Estimated by a model fitted to DFT

At the ML-predicted DFT-HSE06 level, the (Ta_Hf + Sn_Hf) complex in polar orthorhombic HfO₂ (Pca2₁) (remark: shallow levels aren't counted) shows a (-2/-3) level relative to the valence band maximum of 5.44 eV.